ML-HSE06 + SOC gives the AlAs1−xPx (x = 0.75)/Zn0.6875Mg0.3125S0.0625Se0.9375 heterojunction, (110) orientation, at the in-plane lattice constant of GaAs (remark: this method failed a lab check) a valence-band offset (AlAs0.25P0.75 minus Zn0.6875Mg0.3125S0.0625Se0.9375) of 0.56 eV.
ML-r2SCAN+rVV10 predicts that amorphous Ga0.77Al0.14Sc0.09OxNy (N/(N+O) = 0.5) (remark: a learned potential made the glass) has a mass per unit volume of 4.87 g/cc.
ML-r2SCAN meta-GGA gives Sc5Zr4Hf2N10 (space group P4_332) a resistivity ρ at 300 K of 23.8 micro-ohm cm.
ML-r2SCAN+rVV10 with HSE06 band edges gives ScNiSb(110) on LaGaO3(100) a valence-band offset (ScNiSb minus LaGaO3) of 3.95 eV.
ML-r2SCAN+rVV10 with HSE06 band edges predicts that TiN(001) in contact with Sn-terminated orthorhombic perovskite-type SrSnO3(010) has an electron injection barrier of -0.04 eV.
ML-r2SCAN with hybrid band edges predicts that the a-Al0.9Be0.1O1.24N0.14/GaP insulator-semiconductor interface (remark: a learned potential made the glass; this method failed a lab check) has a conduction band offset (barrier for electrons) of 1.70 eV.
ML-HSE06 + SOC gives Al0.0625Ga0.9375As0.4375Sb0.5625/GaAs0.3125Sb0.6875 on GaSb(001) (remark: this method failed a lab check) a valence-band offset (Al0.0625Ga0.9375As0.4375Sb0.5625 minus GaAs0.3125Sb0.6875) of -0.06 eV.
ML-r2SCAN+rVV10 gives LaNaS2 (space group R-3m) a shear modulus μ of 26.1 GPa.
ML-r2SCAN meta-GGA gives W2Mo4Ag3C2N (space group I4/mmm) a shear modulus μ of 97 GPa.
ML-r2SCAN+rVV10 gives the (111) surface of Y3CaSr3Se8 (space group F-43m) a γ_surf of 0.75 J/m2.
ML-r2SCAN meta-GGA gives CaTlO2Cl (space group C2) (remark: without LO-TO splitting) a highest optical phonon frequency at Γ of 539 cm^-1.
ML-HSE06 + SOC predicts that the AlAs1−xSbx (x = 0.4375)/GaAs1−xSbx (x = 0.625) heterojunction, (110) orientation, at the in-plane lattice constant of AlAs0.375Sb0.625 (remark: this method failed a lab check) has a conduction-band offset (GaAs0.375Sb0.625 minus AlAs0.5625Sb0.4375) of -0.47 eV.